Surrogate-model predictions

tetragonal BaTiO$_3$(100) covered by cubic ZrIr$_3$(111) by estimated r2SCAN+rVV10 (remark: this method failed a lab check: work of separation) => ideal work of separation (W$_{sep}$) 2 J/m2
hexagonal Ta$_4$AlC$_3$(0001) covered by hexagonal Ta$_2$GaC(0001) by estimated r2SCAN+rVV10 => ideal work of separation (W$_{sep}$) 6.4 J/m2